Learned estimates of DFT results for materials that may not exist (not simulated directly).

Calculations on amorphous Ni48Zr52 with ML-r2SCAN (remark: a learned potential made the glass; the modulus is about 15% above a fully relaxed glass's) yield a modulus of elasticity in tension of 85 GPa.
Calculations on LaPb<sub>3</sub>/Ge(111) with ML-r2SCAN with HSE06 band edges (remark: this method failed a lab check) yield an n-type SBH of 0.40 eV.
Calculations on K<sub>3</sub>O<sub>7</sub>P<sub>2</sub>Rb (No. 20) with ML-r2SCAN yield a modulus of rigidity of 18.1 GPa.
With ML-r2SCAN+rVV10 with HSE06 band edges, we obtain for P4/nmm SmSF(001) on Pm-3m BaSnO3(110), fit 2 (remark: 4f levels left out) a valence band offset (SmSF relative to BaSnO<sub>3</sub>) of 1.57 eV.
With ML-HSE06, we obtain for wadeite-type O<sub>9</sub>Rb<sub>2</sub>Si<sub>3</sub>Sn a formation energy from the elements of -2.56 eV/atom.
Calculations on Pb<sub>2</sub>ZrTiO<sub>6</sub>(110) [perovskite (100)] grown on Si(100), fit 3 with ML-r2SCAN+rVV10 (remark: this method failed a lab check) yield a work of separation of 1.62 J m⁻².
Calculations on LiMo<sub>2</sub>O<sub>12</sub>P<sub>3</sub> (No. 15) with ML-r2SCAN+U (remark: without LO-TO splitting) yield a highest-frequency Γ mode without LO–TO splitting of 1213 1/cm.
With ML-r2SCAN, we obtain for glassy Si<sub>19.3</sub>Ti<sub>11.8</sub>La<sub>4.6</sub>O<sub>54.6</sub>N<sub>9.6</sub> (remark: a learned potential made the glass) a per-atom formation energy of -2.77 eV/atom.
With ML-r2SCAN, we obtain for the Ga_Zn–Zn_Ga double antisite in GaPSZn (No. 160) (charge: 0) a swap energy ΔE<sub>swap</sub> for two nearby atoms of 0.42 eV.
Calculations on IrKLu<sub>2</sub>O<sub>11</sub>Sr<sub>5</sub> (No. 4) with ML-r2SCAN yield a formation energy from the elements of -2.77 eV/atom.
With ML-r2SCAN+rVV10, we obtain for Ca<sub>3</sub>Co<sub>8</sub>Ge<sub>8</sub>Na<sub>2</sub> (No. 139) a modulus of rigidity of 41.8 GPa.
Calculations on BaNi<sub>2</sub> (No. 12) with ML-r2SCAN yield a modulus of rigidity of 16.6 GPa.